ML estimates for real and hypothetical materials (not first-principles results):

amorphous SiO2/HfO2 with an oxide layer of 50% Al and 50% Ge by ML-DFT-r2SCAN (remark: a learned potential made the glass; this method failed a lab check; the HfO2 is largely crystalline) => threshold voltage shift ΔV$_{th}$ 0.12 V
amorphous SiO$_2$/HfO$_2$ with a mixed-oxide dipole layer (50% Ga, 50% V) by ML-DFT-r2SCAN (remark: a learned potential made the glass; this method failed a lab check; the HfO2 is largely crystalline) => threshold voltage shift ΔV$_{th}$ -0.02 V
amorphous SiO$_2$/HfO$_2$ with a mixed-oxide dipole layer (50% Ag, 50% Tc) by ML-DFT-r2SCAN (remark: a learned potential made the glass; this method failed a lab check; the HfO2 is largely crystalline) => threshold voltage shift ΔV$_{th}$ -0.64 V
amorphous SiO$_2$/HfO$_2$ with a mixed-oxide dipole layer (75% Cs, 25% Nb) by ML-DFT-r2SCAN (remark: a learned potential made the glass; this method failed a lab check; the HfO2 is largely crystalline) => threshold voltage shift ΔV$_{th}$ -1.73 V
amorphous SiO2/HfO2 with an oxide layer of 75% Be and 25% Sr by ML-DFT-r2SCAN (remark: a learned potential made the glass; this method failed a lab check; the HfO2 is largely crystalline) => threshold voltage shift ΔV$_{th}$ -0.31 V
amorphous SiO2/HfO2 with an oxide layer of 75% Ag and 25% B by ML-DFT-r2SCAN (remark: a learned potential made the glass; this method failed a lab check; the HfO2 is largely crystalline) => threshold voltage shift ΔV$_{th}$ -0.87 V
amorphous SiO$_2$/HfO$_2$ with a mixed-oxide dipole layer (75% Dy, 25% Mo) by ML-DFT-r2SCAN (remark: a learned potential made the glass; this method failed a lab check; the HfO2 is largely crystalline) => threshold voltage shift ΔV$_{th}$ -0.29 V
amorphous SiO2/HfO2 with an oxide layer of 75% Na and 25% Ge by ML-DFT-r2SCAN (remark: a learned potential made the glass; this method failed a lab check; the HfO2 is largely crystalline) => threshold voltage shift ΔV$_{th}$ -1.22 V